ZnSnF₆(011̄2) (R3̄)/TeO₃(0001) (R3̄c) interface, lattice match 2; ML-r2SCAN+rVV10 with HSE06 band edges; Ev(film) - Ev(substrate) -1.03 eV
β-(InₓGa₁₋ₓ)₂O₃ (x = 0.25)/β-(AlₓGa₁₋ₓ)₂O₃ (x = 0.125) interface on a (001) β-In₀.₂₅Ga₁.₇₅O₃ substrate; an ML model of a dielectric-dependent hybrid+SOC (remark: this method failed a lab check); Ec(second layer) - Ec(first layer) 0.40 eV